Estimates for ideal, clean interfaces

{"compound": "P63/mmc Pt2Si3(0001) on R-3m KTbS2(0001)", "method": "ML-predicted r²SCAN+rVV10", "remark": "this method failed a lab check: work of separation", "ideal work of separation [J/m2]": 0.5}
{"compound": "ruthenium(0001) on B-terminated molybdenum diboride (0001) (rhombohedral molybdenum diboride structure)", "method": "ML-predicted r²SCAN+rVV10", "remark": "this method has passed no lab check, and failed one on pairs that react", "ideal work of separation [J/m2]": 4.65}
{"compound": "rhombohedral alumina(011̄2) with a diplatinum silicide (101) overlayer", "method": "ML-predicted r²SCAN+rVV10", "remark": "this method failed a lab check: work of separation", "ideal work of separation [J/m2]": 1.15}
{"compound": "molybdenum mononitride (112̄0) with a molybdenum monocarbide (101̄1) overlayer", "method": "ML-predicted r²SCAN+rVV10", "ideal work of separation [J/m2]": 4.14}